Estimates for ideal, clean interfaces

compound; theory; remark; work of separation [J/m²]
TiAl(101) in contact with Y₂SiO₅(−111); estimated r2SCAN+rVV10; this method failed a lab check: a work of adhesion's change between two substrates; 1.47
rhombohedral AgScO₂(0001)/rhombohedral RhF₃(01-12); estimated r2SCAN+rVV10; -; 1.22